Surrogate-model predictions

When a rutile-type RuO₂(101)/orthorhombic AlInN₂(010) [wurtzite (10-10)] junction is calculated with ML-r2SCAN+rVV10 (remark: this method failed a lab check: work of separation), the interface separation energy is 1.24 J m-2.
We ran ML-r2SCAN+rVV10 on a tetragonal Nb₅Te₄(100)/orthorhombic Sc₂Te₃(001) junction (remark: this method failed a lab check: work of separation) and found that its interface separation energy is 0.26 J m-2.
When a body-centered cubic Mo(100)/hexagonal LaBr₃(112̄0) junction is calculated with ML-r2SCAN+rVV10 (remark: this method failed a lab check: work of separation), the interface separation energy is 0.89 J m-2.
When a 3C-Ag(100)/hexagonal Ru(101̄0) junction is calculated with ML-r2SCAN+rVV10, the interface separation energy is 2.88 J m-2.
When a 3C-Ag(111)/hexagonal NbB₂(112̄0) junction is calculated with ML-r2SCAN+rVV10, the interface separation energy is 2.34 J m-2.
When a tetragonal CdGeAs₂(110)/olivine-type BeAl₂O₄(100) junction is calculated with ML-r2SCAN+rVV10, the interface separation energy is 1.36 J m-2.
When R32 Ni3Se2(01-12) on Fm-3m ZrB12(110) is calculated with ML-r2SCAN+rVV10, the interface separation energy is 1.82 J m-2.
We ran ML-r2SCAN+rVV10 on a hexagonal YGa₂(0001)/cubic CoAl(100) junction and found that its interface separation energy is 4.72 J m-2.